{"compound": "cubic Li2Te(110)/cubic NaCl(100) interface", "method": "ML-r2SCAN+rVV10 with HSE06 band edges", "valence offset (film less substrate) [eV]": 3.39}
{"compound": "tetragonal ZnSnP2(100)/Lu2Te3(0001) (R-3m) interface", "method": "ML-r2SCAN+rVV10 with HSE06 band edges", "valence offset (film less substrate) [eV]": 0.08}
{"compound": "tetragonal FeF2(110)/cubic LiF(100) interface", "method": "ML-r2SCAN+rVV10 with HSE06 band edges", "valence offset (film less substrate) [eV]": 4.53}
{"compound": "I4/mmm Na2HgO2(001) on I-42d CuAlSe2(101)", "method": "ML-r2SCAN+rVV10 with HSE06 band edges", "valence offset (film less substrate) [eV]": 0.15}
{"compound": "rhombohedral KErTe2(10-14)/cubic ZnSe(110) interface", "method": "ML-r2SCAN+rVV10 with HSE06 band edges", "remark": "4f levels left out", "valence offset (film less substrate) [eV]": 0.90}
{"compound": "R-3 CaMgC2O6(10-11) on Ibam SiS2(110), fit 2", "method": "ML-r2SCAN+rVV10 with HSE06 band edges", "valence offset (film less substrate) [eV]": -0.92}
{"compound": "tetragonal Mg2NF(001)/tetragonal AlGaAs2(100) [zincblende (110)] interface", "method": "ML-r2SCAN+rVV10 with HSE06 band edges", "valence offset (film less substrate) [eV]": -1.14}
{"compound": "orthorhombic YScO3(001)/orthorhombic CdP2(100) interface", "method": "ML-r2SCAN+rVV10 with HSE06 band edges", "valence offset (film less substrate) [eV]": -2.06}